{"formula": "ZrPd2Au6", "sg": "C2/m, #12", "xc": "ML-PBEsol", "electron-phonon resistivity at 300 K [μΩ·cm]": 16}
{"formula": "La3Sb2Te", "sg": "P63/mmc", "xc": "ML-r²SCAN", "electron-phonon resistivity at 300 K [μΩ·cm]": 34}
{"formula": "SnCu2", "sg": "Fd-3m", "xc": "ML-r²SCAN", "electron-phonon resistivity at 300 K [μΩ·cm]": 8}
{"formula": "HfTa3In4", "sg": "Pm-3m, #221", "xc": "ML-r²SCAN", "electron-phonon resistivity at 300 K [μΩ·cm]": 22}
{"formula": "Y2Co2Zn", "sg": "Immm, #71", "xc": "ML-PBEsol", "electron-phonon resistivity at 300 K [μΩ·cm]": 49}
{"formula": "CrRh2Ba4", "sg": "C2/m", "xc": "ML-PBEsol", "electron-phonon resistivity at 300 K [μΩ·cm]": 102}
{"formula": "Bi2MoO5", "sg": "Pc, #7", "xc": "ML-r²SCAN", "electron-phonon resistivity at 300 K [μΩ·cm]": 64}
{"formula": "Sc4Si3", "sg": "I-43d, #220", "xc": "ML-r²SCAN", "electron-phonon resistivity at 300 K [μΩ·cm]": 72}
{"formula": "Re3CoOs", "sg": "Amm2, #38", "xc": "ML-r²SCAN", "electron-phonon resistivity at 300 K [μΩ·cm]": 34}
{"formula": "Ac3SnS2", "sg": "Pmma", "xc": "ML-r²SCAN", "electron-phonon resistivity at 300 K [μΩ·cm]": 42}
{"formula": "Cu2As2Se5", "sg": "C2/m", "xc": "ML-r²SCAN", "electron-phonon resistivity at 300 K [μΩ·cm]": 119}
{"formula": "EuLaSi3", "sg": "Pbam, #55", "xc": "ML-PBEsol", "electron-phonon resistivity at 300 K [μΩ·cm]": 81}
{"formula": "MgScPd2Pt3", "sg": "Pnma, #62", "xc": "ML-PBEsol+SOC", "electron-phonon resistivity at 300 K [μΩ·cm]": 19}
{"formula": "BaSrRhP", "sg": "Amm2, #38", "xc": "ML-PBEsol+SOC", "electron-phonon resistivity at 300 K [μΩ·cm]": 95}
{"formula": "ZrNiGe", "sg": "Pnma, #62", "xc": "ML-r²SCAN", "electron-phonon resistivity at 300 K [μΩ·cm]": 50}
{"formula": "SrFeZr2N4", "sg": "Cmcm", "xc": "ML-PBEsol", "electron-phonon resistivity at 300 K [μΩ·cm]": 118}